Predictions of a model fitted to DFT for materials that may not exist (not simulated directly):

When Na3Al8SbAs8 in F-43m is calculated with ML-r²SCAN, the Fröhlich electron-phonon coupling parameter for holes is 0.8.
We ran ML-r²SCAN on Sm3O2F5 in Pnma and found that its Fröhlich electron-phonon coupling parameter for holes is 9.
When AgZn2SiS4 in I-42m is calculated with ML-r²SCAN, the Fröhlich electron-phonon coupling parameter for holes is 1.2.
When Ag5(TaO4)Se in P4/nmm is calculated with ML-r²SCAN, the Fröhlich electron-phonon coupling parameter for holes is 2.1.